Neural-network predictions for possibly hypothetical materials (not calculations):

- LaGaF6 in R-3m: ML-DFT-r2SCAN hole density of states mass 3.60 m_e
- Ba2Mg2HgAs2O10 in P3, no. 143: ML-r²SCAN+U hole density of states mass 9.2 m_e
- KBa3SbO6 in R-3c, no. 167: ML-DFT-r2SCAN hole density of states mass 9.1 m_e
- Tl2LiNbS4 in Fddd, no. 70: ML-r²SCAN+rVV10 hole density of states mass 1.46 m_e
- Sb4O5Br2 in P21/c, no. 14: ML-DFT-r2SCAN hole density of states mass 2.56 m_e
- LiCaAgSiO4 in C2/m: ML-DFT-r2SCAN hole density of states mass 3.33 m_e
- Rb2MoF7 in C2/c: ML-r²SCAN+U hole density of states mass 16.0 m_e
- In2AlAs3 in Cc, no. 9: ML-DFT-r2SCAN hole density of states mass 1.04 m_e
- Mn2AlTeO6 in R-3m, no. 166: ML-DFT-r2SCAN hole density of states mass 6.9 m_e
- PbTl2CrS6 in P-1: ML-DFT-r2SCAN hole density of states mass 2.41 m_e
- K2RaCd2F8 in R-3m, no. 166: ML-DFT-r2SCAN hole density of states mass 12.7 m_e
- YbCoO3 in P63cm, no. 185: ML-r²SCAN+U hole density of states mass 8.9 m_e
- LiGaHf2N4 in Cmcm, no. 63: ML-DFT-r2SCAN hole density of states mass 1.03 m_e
- NaYZn2S4 in P-3m1: ML-r²SCAN+rVV10 hole density of states mass 2.25 m_e
- LiCu8Si4Ni3O16 in Cc, no. 9: ML-r²SCAN+U hole density of states mass 9.2 m_e
- Sc2SeS2 in Cmc21: ML-r²SCAN+rVV10 hole density of states mass 0.72 m_e
- ErP5O14 in C2/c: ML-DFT-r2SCAN hole density of states mass 10.3 m_e
- ordered Mg0.5Hg0.5SO4 in C2/m, no. 12: ML-DFT-r2SCAN hole density of states mass 3.80 m_e
- Sc6InSi2Bi3Te18 in R3, no. 146: ML-r²SCAN+rVV10 hole density of states mass 2.72 m_e
- Sr4SiP4 in P21/m, no. 11: ML-r²SCAN+rVV10 hole density of states mass 1.81 m_e
- Tl2NaIrBr6 in R-3, no. 148: ML-r²SCAN+rVV10 hole density of states mass 6.0 m_e
- RbLuSe2 in R-3m: ML-r²SCAN+rVV10 hole density of states mass 1.29 m_e
- Ca3C3Cl2 in Cmcm, no. 63: ML-DFT-r2SCAN hole density of states mass 3.02 m_e
- Sr2AlSbO6 in Fm-3m: ML-DFT-r2SCAN hole density of states mass 5.0 m_e